ML-r²SCAN+rVV10 with HSE06 band edges gives the TiN (100)/1L SnSe contact (remark: this method failed a lab check) an electron injection barrier of 0.1 eV.
ML-r²SCAN+rVV10 with HSE06 band edges predicts that the Ni (111)/1L GaSe contact (remark: this method failed a lab check) has an electron injection barrier of 0.9 eV.
ML-r²SCAN+rVV10 with HSE06 band edges gives the W (110)/1L BiOI contact (remark: this method failed a lab check) an electron injection barrier of -0.6 eV.
ML-r²SCAN+rVV10 with HSE06 band edges predicts that the In (101)/1L α-In₂Se₃ (tetrahedral In down) contact (remark: this method failed a lab check) has an electron injection barrier of 0.2 eV.
ML-r²SCAN+rVV10 with HSE06 band edges predicts that the TaC (100)/1L PdS₂ contact (remark: this method failed a lab check) has an electron injection barrier of 0.6 eV.
ML-r²SCAN+rVV10 with HSE06 band edges predicts that the ZrSiS/1L WSSe (Se side down) contact (remark: this method failed a lab check) has an electron injection barrier of 1.6 eV.
ML-r²SCAN+rVV10 with HSE06 band edges gives monolayer Sb2Te3 on Pd(111) (remark: this method failed a lab check) an electron injection barrier of 0.0 eV.
ML-r²SCAN+rVV10 with HSE06 band edges predicts that monolayer MoSi2N4 on Sb(01-12) (remark: this method failed a lab check) has an electron injection barrier of 0.5 eV.
ML-r²SCAN+rVV10 with HSE06 band edges gives the Sn (100)/1L BiOI contact (remark: this method failed a lab check) an electron injection barrier of -0.3 eV.
ML-r²SCAN+rVV10 with HSE06 band edges gives the Ta₂Se/1L HfSe₂ contact (remark: this method failed a lab check) an electron injection barrier of 0.2 eV.
ML-r²SCAN+rVV10 with HSE06 band edges predicts that monolayer ZrSe2 on VSe2 (remark: this method failed a lab check) has an electron injection barrier of 0.4 eV.
ML-r²SCAN+rVV10 with HSE06 band edges predicts that the Nb (110)/1L ZrNCl contact (remark: this method failed a lab check) has an electron injection barrier of -0.2 eV.
ML-r²SCAN+rVV10 with HSE06 band edges gives monolayer WSi2N4 on Sb(01-12) (remark: this method failed a lab check) an electron injection barrier of 1.1 eV.
ML-r²SCAN+rVV10 with HSE06 band edges predicts that the CoSi₂ (111)/1L MoSSe (Se side down) contact (remark: this method failed a lab check) has an electron injection barrier of 1.4 eV.
ML-r²SCAN+rVV10 with HSE06 band edges gives the Ru (10-11)/1L PtSe₂ contact (remark: this method failed a lab check) an electron injection barrier of 1.2 eV.
ML-r²SCAN+rVV10 with HSE06 band edges gives the Os (0001)/1L PtTe₂ contact (remark: this method failed a lab check) an electron injection barrier of 1.0 eV.
ML-r²SCAN+rVV10 with HSE06 band edges predicts that monolayer PtSe2 on NiSi2(110) (remark: this method failed a lab check) has an electron injection barrier of 0.8 eV.
ML-r²SCAN+rVV10 with HSE06 band edges gives the Co (0001)/1L α-In₂Se₃ (tetrahedral In down) contact (remark: this method failed a lab check) an electron injection barrier of 0.1 eV.
ML-r²SCAN+rVV10 with HSE06 band edges predicts that the NiSi₂ (110)/1L WSi₂N₄ contact (remark: this method failed a lab check) has an electron injection barrier of 1.6 eV.
ML-r²SCAN+rVV10 with HSE06 band edges gives the Zn (0001)/1L PdSe₂ contact (remark: this method failed a lab check) an electron injection barrier of 0.7 eV.
ML-r²SCAN+rVV10 with HSE06 band edges gives the VTe₂/1L PtS₂ contact (remark: this method failed a lab check) an electron injection barrier of 0.7 eV.
ML-r²SCAN+rVV10 with HSE06 band edges gives the NbN (100)/1L PtSe₂ contact (remark: this method failed a lab check) an electron injection barrier of 0.7 eV.
ML-r²SCAN+rVV10 with HSE06 band edges gives the ZrTe₂/1L PbI₂ contact (remark: this method failed a lab check) an electron injection barrier of 0.8 eV.
ML-r²SCAN+rVV10 with HSE06 band edges predicts that the Ir (111)/1L Bi₂Te₃ contact (remark: this method failed a lab check) has an electron injection barrier of -0.6 eV.